Calculated results with some random noise added

Task: estimate the approximate HSE06 result for the Al_Zn-V_O pair in wurtzite ZnO.
Answer: binding energy (positive if they attract) (Fermi level at mid-gap) -0.91 eV

Q: What does approximate HSE06 give for the Ba_Hf-F_O complex in monoclinic HfO2 (remark: the host may rearrange around Ba_Hf–F_O(+2); a lower state of Ba_Hf–F_O(+2) may be missing; the host may rearrange around Ba_Hf(+1); a lower state of Ba_Hf(+1) may be missing)?
A: The binding energy of the +2 complex is 0.25 eV.

Task: estimate the approximate HSE06 result for the nearest-neighbour pair of a vacancy left by a missing Al atom and a single Si atom replacing Al in 2H-AlN (remark: v_Al can rearrange into a lower defect).
Answer: equilibrium binding energy at the conduction band's bottom 1.77 eV

Q: What does approximate HSE06 give for Zn at a site normally held by Ga paired with the Mg_Ga substitutional defect at nearest-neighbour distance in beta-Ga2O3?
A: The binding energy when E_F lies at the conduction band's bottom is -0.58 eV.

Task: estimate the approximate HSE06 result for Mg on B's site next to a vacancy of N in BN [F-43m] (remark: v_N can rearrange into a lower defect).
Answer: binding energy when E_F lies at the conduction band's bottom 2.24 eV

Q: What does approximate HSE06 give for interstitial C beside As in place of one Si atom in 4H-SiC [P63mc]?
A: The binding energy of the neutral pair is 1.25 eV.

Q: What does approximate HSE06 give for the F interstitial and one Sr atom in place of a host Zr atom side by side in monoclinic ZrO2 (remark: Sr_Zr–F_i(0) can rearrange into a lower defect; the host may rearrange around Sr_Zr–F_i(0); Sr_Zr–F_i can rearrange into a lower defect; the host may rearrange around Sr_Zr(0); the host may rearrange around F_i(0); F_i can rearrange into a lower defect)?
A: The complex binding energy for total charge 0 is 1.75 eV.

Q: What does approximate HSE06 give for the Al_Si substitutional defect as a nearest neighbour of O occupying one N site in beta-Si3N4 (remark: the host may rearrange around Al_Si–O_N(-2); the host may rearrange around O_N(-3); some electrons of O_N(-3) may be the host's own)?
A: The binding energy (Fermi level at the conduction band's bottom) is -1.24 eV.